Output of a DFT surrogate

ML-r2SCAN+U+rVV10 run on GaNbO5 (space group P4/n, #85) finished: mean linear thermal expansion at 300 K = 7.9 ppm/K
ML-DFT-r2SCAN run on AuIr(SO4)2 (space group Pnna) finished: mean linear thermal expansion at 300 K = 10.9 ppm/K
ML-DFT-r2SCAN run on MgCaSrP2 (space group Cmc21, #36) finished: mean linear thermal expansion at 300 K = 13.1 ppm/K
ML-r2SCAN+rVV10, quasi-harmonic to first order run on VOCH (space group C2/m, #12) finished: mean linear thermal expansion at 300 K by r2SCAN = 9.2 10⁻⁶/K
ML-DFT-r2SCAN run on Y4Ge2O (space group I4/mmm) finished: mean linear thermal expansion at 300 K = 13.4 ppm/K
ML-r2SCAN, quasi-harmonic to first order run on Fe4ThPuSi4 (space group F222, #22) finished: mean linear thermal expansion at 300 K by r2SCAN = 9.5 10⁻⁶/K
ML-DFT-r2SCAN run on BaSr2Ag4 (space group Immm) finished: mean linear thermal expansion at 300 K = 18.9 ppm/K
ML-DFT-r2SCAN run on Ni3Co (space group Fm-3m) finished: mean linear thermal expansion at 300 K = 10.8 ppm/K
ML-DFT-r2SCAN run on MoSc7 (space group Im-3m, #229) finished: mean linear thermal expansion at 300 K = 10.3 ppm/K
ML-r2SCAN, quasi-harmonic to first order run on MgIr2 (space group P-1, #2) finished: mean linear thermal expansion at 300 K by r2SCAN = 8.2 10⁻⁶/K
ML-r2SCAN, quasi-harmonic to first order run on Mo5B6 (space group Cmmm) finished: mean linear thermal expansion at 300 K by r2SCAN = 6.0 10⁻⁶/K
ML-r2SCAN, quasi-harmonic to first order run on MnSiN2 (space group Pna21) finished: mean linear thermal expansion at 300 K by r2SCAN = 3.7 10⁻⁶/K